A fitted model's guesses for possibly hypothetical materials (not calculations)

When H8 N2 O5 Te12 (C2/c, No. 15) is calculated with ML-r2SCAN+rVV10, the spacing of the two lowest CBs is 0.02 eV.

We ran ML-r2SCAN+rVV10 on Ge4 I6 Te1 (C2/m, No. 12) and found that its spacing of the two lowest CBs is 0.27 eV.

We ran ML-r2SCAN+rVV10 on B10 H17 N7 O2 (P1̄, No. 2) and found that its spacing of the two lowest CBs is 0.08 eV.

We ran ML-r2SCAN+rVV10 on Br6 Ce1 Na1 Rb1 (P3̄1c, No. 163) and found that its spacing of the two lowest CBs is 0.00 eV.

When C₁₇H₁₀BrNPd₃ (P1̄, No. 2) is calculated with ML-r2SCAN+rVV10, the spacing of the two lowest CBs is 0.12 eV.

We ran ML-r2SCAN+rVV10 on Cl4 Cs1 K2 Rb1 (P2/m, No. 10) and found that its spacing of the two lowest CBs is 0.85 eV.

When KRbBeBr4 (P21/m) is calculated with ML-r2SCAN+rVV10, the spacing of the two lowest CBs is 1.09 eV.

We ran ML-r2SCAN+rVV10 on Ca4AsBr5 (C2/m) and found that its spacing of the two lowest CBs is 0.42 eV.

We ran ML-r2SCAN+rVV10 on Ba1 Cs2 Pa2 S7 (I4/mmm, No. 139) and found that its spacing of the two lowest CBs is 0.00 eV.

We ran ML-r2SCAN+rVV10 on Ba2YAlSe5 (Cmc21) and found that its spacing of the two lowest CBs is 0.28 eV.

When Ge7 P12 Sr1 (R3̄, No. 148) is calculated with ML-r2SCAN+rVV10, the spacing of the two lowest CBs is 0.08 eV.

When C₄H₉ClN₂ (C2/c, No. 15) is calculated with ML-r2SCAN+rVV10, the spacing of the two lowest CBs is 0.03 eV.

We ran ML-r2SCAN+rVV10 on BaAu2MnS4 (I222) and found that its spacing of the two lowest CBs is 0.62 eV.

We ran ML-r2SCAN+rVV10 on Ca1 La2 Se4 (Pnma, No. 62) and found that its spacing of the two lowest CBs is 0.14 eV.

We ran ML-r2SCAN+rVV10 on C₈H₈Cl₂N₄Zn (Ccce, No. 68) and found that its spacing of the two lowest CBs is 0.03 eV.

We ran ML-r2SCAN on Gd2SiO4Se (Pbcm) and found that its spacing of the two lowest CBs is 0.00 eV.

When O7 Sb2 Sr2 (Imma, No. 74) is calculated with ML-r2SCAN, the spacing of the two lowest CBs is 3.06 eV.

We ran ML-r2SCAN on Ge4 Mg3 Mn1 Ni8 S16 (C2, No. 5) and found that its spacing of the two lowest CBs is 0.13 eV.

We ran ML-r2SCAN+rVV10 on As3 P1 S4 Se2 (P2₁/c, No. 14) and found that its spacing of the two lowest CBs is 0.02 eV.

When H1 In5 S5 (Pmn2₁, No. 31) is calculated with ML-r2SCAN, the spacing of the two lowest CBs is 0.10 eV.

When Os7 Ru1 S8 Se8 (P2₁3, No. 198) is calculated with ML-r2SCAN, the spacing of the two lowest CBs is 0.58 eV.

When KCs2YCl6 (P21/c) is calculated with ML-r2SCAN+rVV10, the spacing of the two lowest CBs is 0.01 eV.

We ran ML-r2SCAN on Na2Ca2O3 (P21/c) and found that its spacing of the two lowest CBs is 1.72 eV.

We ran ML-r2SCAN+rVV10 on In₂H₁₉C₂₆BrO₁₂ (P2₁/c, No. 14) and found that its spacing of the two lowest CBs is 0.02 eV.

When Ca15 O39 Ru7 Te1 (P1̄, No. 2) is calculated with ML-r2SCAN, the spacing of the two lowest CBs is 0.03 eV.

When O6 Rb1 Ta1 Y2 (C2/m, No. 12) is calculated with ML-r2SCAN, the spacing of the two lowest CBs is 0.32 eV.

We ran ML-r2SCAN on Cu1 P1 Se2 Te1 Tl1 (P2₁/c, No. 14) and found that its spacing of the two lowest CBs is 0.05 eV.

We ran ML-r2SCAN on As1 Gd1 O1 Sr1 (Pmc2₁, No. 26) and found that its spacing of the two lowest CBs is 0.39 eV.

We ran ML-r2SCAN on O7 Si2 Sm2 (P2₁/c, No. 14) and found that its spacing of the two lowest CBs is 0.27 eV.

We ran ML-r2SCAN+rVV10 on P1 S4 Sc1 (P1̄, No. 2) and found that its spacing of the two lowest CBs is 0.24 eV.

When F8 Tl6 Zn1 (Fm3̄m, No. 225) is calculated with ML-r2SCAN+rVV10, the spacing of the two lowest CBs is 0.62 eV.

When I2 O2 Sr3 (C2/m, No. 12) is calculated with ML-r2SCAN+rVV10, the spacing of the two lowest CBs is 0.75 eV.